Machine-learning estimates for materials that may not exist (not calculations)

Q: What does ML-r²SCAN with HSE06 band edges give for Mn on Ca's site in Sr4CaO5 (I4/m) (in the growth that favours it most) (remark: further charges may be stable)?
A: The defect formation energy of the 0 charge state for E_F at the valence band edge is 0.60 eV.

Task: estimate the ML-r2SCAN meta-GGA result for LaZnCu4Al2 (P4/mmm).
Answer: localized surface plasmon resonance quality factor −ε_1/ε_2 at 633 nm 0.63

Q: What does ML-r2SCAN meta-GGA give for Hf3NiRh2 (P4/mmm)?
A: The absorption cross section per particle volume (C_abs/V) for a small sphere immersed in water, 400 to 700 nm is 20.5 μm²/μm³.

Task: estimate the ML-r2SCAN meta-GGA result for MgZr6AlIn2Sn2 (Fmm2).
Answer: electronic density of states N(E_F) with SO coupling 0.594 per eV per atom

Q: What does ML-r²SCAN with HSE06 band edges give for Nb3Ga/GaN(0001) (remark: this method failed a lab check)?
A: The p-type Schottky barrier is 2.52 eV.

Task: estimate the ML-r²SCAN shifted to the HSE06 gap result for La6PaSb2S14 (P3).
Answer: birefringence (λ = 589 nm) 0.116

Task: estimate the ML-r²SCAN with spin–orbit coupling result for HfTe3O8 (Ia-3).
Answer: valence-band spin-splitting coefficient α 0.0000 eV Å

Q: What does ML-r²SCAN+rVV10 give for Cu(111) on CdF2(110) (fluorite structure) (remark: this method failed a lab check)?
A: The contact angle θ is 116 degrees.